Machine-learning estimates, not calculations

Task: estimate the ML-predicted r²SCAN+rVV10 result for I4/mcm Cr₅B₃(112) on top of R3̄m Bi₂Te₂S(0001) (remark: this method failed a lab check: work of separation).
Answer: interfacial work of separation 2.42 J m⁻²

Task: estimate the ML-predicted r²SCAN+rVV10 result for Fm3̄m Au(100) on top of I4̄2d ZnGeP₂(100) (remark: this method failed a lab check: work of separation).
Answer: interfacial work of separation 1.74 J m⁻²

Task: estimate the ML-predicted r²SCAN+rVV10 result for Pca21 CoAsS(010) on P4mm BaTiO3(100).
Answer: interfacial work of separation 0.74 J m⁻²

Task: estimate the ML-predicted r²SCAN+rVV10 result for P4132 Ta3Al2C(110) on Pnma Sr3SiO(100) (remark: this method failed a lab check: work of separation).
Answer: interfacial work of separation 2.05 J m⁻²

Task: estimate the ML-predicted r²SCAN+rVV10 result for P2₁/c NdS₂(010) on top of F4̄3m AlP(110).
Answer: interfacial work of separation 0.86 J m⁻²

Q: What does ML-predicted r²SCAN+rVV10 give for Fm-3m LaS(100) on Fm-3m HfN(100)?
A: The interfacial work of separation is 1.04 J m⁻².

Q: What does ML-predicted r²SCAN+rVV10 give for Pm-3m Ni3Ge(111) on Pm-3m MgAu(111)?
A: The interfacial work of separation is 2.44 J m⁻².

Q: What does ML-predicted r²SCAN+rVV10 give for P-62m Pd2Ge(10-10) on Pm-3m SmRh(110)?
A: The interfacial work of separation is 2.9 J m⁻².